A fitted model's guesses for real and hypothetical materials (not first-principles results)

When CsTaF6 (R-3, rhombohedral) is calculated with ML-DFT (r2SCAN), the clamped-ion dielectric permittivity ε(∞) is 2.1.
When RaCo(SeO3)2 (Pnma) is calculated with ML-hybrid DFT (HSE06), the clamped-ion dielectric permittivity ε(∞) is 3.3.
We ran ML-HSE06 + SOC on the junction between AlAs and ZnxMg1−xS (x = 0.5625), coherently strained to (001)-oriented GaP (remark: this method failed a lab check) and found that its band offset CBM(Zn0.5625Mg0.4375S) − CBM(AlAs) is 0.3 eV.
When the (230) surface of Be2AlSbAs4 (Pmn21) is calculated with ML-DFT (r2SCAN), the surface energy σ is 0.7 J m⁻².
When the Sb(0001)/single-layer MoSi2N4 junction is calculated with ML-r²SCAN+rVV10 with HSE06 band edges (remark: this method failed a lab check), the electron injection barrier is 0.6 eV.
When an Au(111)/PrB6(111) stack is calculated with ML-r²SCAN+rVV10 (remark: this method failed a lab check), the work of separation per unit area is 1.8 J m⁻².
When La3Pt/a-HfO2, with 4.5 O/nm² at the interface is calculated with ML-DFT (r2SCAN) (remark: a learned potential made the glass; this method failed a lab check), the effective metal work function is 3.3 eV.
We ran ML-r²SCAN+U on CoPdIrO6 (P-31c, trigonal) and found that its incompressibility is 140 GPa.